Estimates, from a fitted model

Columns: ML-estimated coefficient of thermal conductivity [W/(m K)]; ML-estimated highest optical mode frequency [cm⁻¹]; ML-estimated hardness [GPa]; ML-estimated Debye temperature θ_D [K]; ML-estimated modulus of elasticity [GPa]
SrHgI₄: 0.349 160 0.57 109 19.3
K₂LaLuF₈: 2.60 420 1.82 319 71
RbPb₂Cl₅: 0.472 220 0.341 147 23.7
KGa₂AgSe₄: 0.78 280 1.72 185 34.9
IF: 1.21 420 1.11 138 18.9
Sn0.41Sb0.59: 18.5 140 1.08 196 59
SrZr₃Pb₂O₉: 1.60 750 7.0 423 177
Cs₃Rb₂Ru₂Cl₁₁: 0.70 340 1.25 147 18.3
LiGa₂CsSe₄: 1.32 360 2.09 198 35.9
SrH₄SeO₆: 1.07 2500 1.48 316 39.7
K1.98Li0.02MoO4: 1.80 920 1.53 259 31.5
Ba3Lu2SO9: 2.18 920 7.2 379 152
Cs₃Bi₂F₆Cl₃: 0.427 430 0.82 162 26.1
Cs3VSe4 (Pnma): 0.59 360 0.88 121 15.5
Cd₃Se₂Cl₂: 0.87 250 0.74 172 36.5
Zn₀.₀₅Cd₀.₉₅SiP₂: 11.3 500 9.2 366 107
SeO₄: 3.30 1100 1.51 194 18.9
La3B5Se12: 1.57 710 3.15 235 55
Sn3Te4As: 1.11 100 0.79 187 54
RbSbH₃O₄F: 1.28 2800 1.45 300 48.0
Sc₇GeTe₉: 2.19 250 3.10 248 76
Si₉Ni₃N₁₄: 20.3 1000 21.6 814 310
Cd₀.₁₂Mn₀.₈₈Te: 1.58 200 1.25 177 43.2
Cu₃Se₂F₂: 5.3 360 1.64 225 45.4
HfCoGe: 5.4 290 8.6 351 229
As₂BaCoNi: 13.5 260 4.49 262 91
Li3Mo2HSO11: 1.68 1700 2.60 363 51
Re₃S₄Cl: 2.32 490 3.00 187 46.8
Ba₀.₂₂Mn₀.₇₈Pb₃: 5.1 140 1.00 127 43.9
K₂Ce₂SiS₆: 1.10 530 2.26 252 48.6
neodymium aluminum garnet (Nd₃Al₅O₁₂): 8.9 860 15.6 638 257
Cd₃Ga₂O₆: 7.3 660 5.6 336 106